FeRbP4O12 (P-6), at 300 K / ML-r2SCAN meta-GGA / lattice thermal conductivity: 1.6 W m⁻¹ K⁻¹
HfIn2O5 (Pnma), at 300 K / ML-r2SCAN meta-GGA / lattice thermal conductivity: 2.4 W m⁻¹ K⁻¹
Ga2S5 (Cmc21), at 300 K / ML-r²SCAN+rVV10 / lattice thermal conductivity: 5 W m⁻¹ K⁻¹
BiRhCd2O6 (P21/c), at 300 K / ML-r2SCAN meta-GGA / lattice thermal conductivity: 2.3 W m⁻¹ K⁻¹
SnAl2SiAs4 (Immm), at 300 K / ML-r2SCAN meta-GGA / lattice thermal conductivity: 5 W m⁻¹ K⁻¹
LiNpS2 (P212121), at 300 K / ML-r2SCAN meta-GGA / lattice thermal conductivity: 2.3 W m⁻¹ K⁻¹
IrZrAs (F-43m), at 300 K / ML-r2SCAN meta-GGA / lattice thermal conductivity: 13 W m⁻¹ K⁻¹
Cu3K5O4 (Cmcm), at 300 K / ML-r²SCAN+U / lattice thermal conductivity: 1.2 W m⁻¹ K⁻¹
CaBa3S4 (Cmmm), at 300 K / ML-r²SCAN+rVV10 / lattice thermal conductivity: 4 W m⁻¹ K⁻¹
SbSeCl (Pnma), at 300 K / ML-r²SCAN+rVV10 / lattice thermal conductivity: 1.3 W m⁻¹ K⁻¹
Ti2HfO6 (Cm), at 300 K / ML-r2SCAN meta-GGA / lattice thermal conductivity: 2.7 W m⁻¹ K⁻¹
defect chalcopyrite Al2HgTe4, at 300 K / ML-r²SCAN+rVV10 / lattice thermal conductivity: 1.9 W m⁻¹ K⁻¹
Cd2CaI2Cl4 (P2/c), at 300 K / ML-r²SCAN+rVV10 / lattice thermal conductivity: 0.8 W m⁻¹ K⁻¹
Fe4Rb3KF12 (Cmcm), at 300 K / ML-r²SCAN+U / lattice thermal conductivity: 1.4 W m⁻¹ K⁻¹
Sc3Y2LaSe9 (Pnma), at 300 K / ML-r2SCAN meta-GGA / lattice thermal conductivity: 1.4 W m⁻¹ K⁻¹
SiSn2GeTe4 (R3), at 300 K / ML-r2SCAN meta-GGA / lattice thermal conductivity: 1.3 W m⁻¹ K⁻¹
Ag3Fe3Sr2RaF18 (P-1), at 300 K / ML-r²SCAN+U / lattice thermal conductivity: 0.8 W m⁻¹ K⁻¹
CuLi2Sb (F-43m), at 300 K / ML-r²SCAN+rVV10 / lattice thermal conductivity: 4 W m⁻¹ K⁻¹
Mn7O8 (Fm-3m), at 300 K / ML-r²SCAN+U / lattice thermal conductivity: 9 W m⁻¹ K⁻¹
K2S3 (Pnma), at 300 K / ML-r²SCAN+rVV10 / lattice thermal conductivity: 1.0 W m⁻¹ K⁻¹
NaZrF5 (C2/c), at 300 K / ML-r2SCAN meta-GGA / lattice thermal conductivity: 1.4 W m⁻¹ K⁻¹
InAl3B2AsP5 (R3m), at 300 K / ML-r2SCAN meta-GGA / lattice thermal conductivity: 35 W m⁻¹ K⁻¹
Cu4Y2B5O13 (P1), at 300 K / ML-r2SCAN meta-GGA / lattice thermal conductivity: 1.8 W m⁻¹ K⁻¹
Cd6Mg4Se5S5 (Immm), at 300 K / ML-r²SCAN+rVV10 / lattice thermal conductivity: 1.6 W m⁻¹ K⁻¹